In2PdSb6 (space group P-31m, no. 162) by ML-DFT (r2SCAN) → resistivity at 300 K 37.6 μΩ cm